However they are worded, all statements below give machine-learned estimates of the named method's results, not calculations or measurements. Some random noise has been added.

Based on estimated HSE06, the pairwise binding energy for a single F atom replacing O as a nearest neighbour of an interstitial Ni atom in wurtzite BeO (remark: all defects neutral) is estimated at 0.7 eV.
Note that the estimated HSE06 pair binding energy (energy of the isolated neutral defects minus that of the neutral pair) for Zr at a site normally held by Y adjacent to a single Li interstitial in bixbyite Y2O3 is 0.9 eV.
System: Ta substituting for Ge next to As at a site normally held by O in GeO2 (P42/mnm); functional: estimated HSE06; binding energy (energy released when two neutral defects form a neutral pair): 1.1 eV.
Next is a single Pd interstitial and the Cu interstitial in adjacent positions in the fluorite CeO2 lattice, where estimated HSE06 puts the binding energy (neutral pair relative to its separate neutral parts, positive if bound) at 1.1 eV.
Density functional theory with estimated HSE06 puts the neutral complex binding energy for the Ta_N substitutional defect next to the H_i defect in orthorhombic Si2N2O at 0.8 eV.
Entry for 4H-SiC with the Pt_i defect sitting right next to the As_C substitutional defect: estimated HSE06 pair binding energy (neutral charge states, negative if unbound) = about 1.19 eV.
Within the estimated HSE06 approximation, the neutral binding energy (referenced to the two isolated neutral defects, positive if pairing is favoured) for substitutional Ni on the B site and Ca on the B sublattice side by side in cubic BN takes the value 0.31 eV.
Estimated defect-pair binding energy for the H_Mo substitutional defect as a nearest neighbour of the Fe adatom in monolayer MoTe2 (remark: all defects neutral) (estimated HSE06): about 2.6 eV.
Estimated HSE06 | the Bi-on-Si substitution and an extra Al atom between lattice sites in adjacent positions in the zircon, ZrSiO4 lattice | binding energy (energy released when two neutral defects form a neutral pair) | 3.2 eV
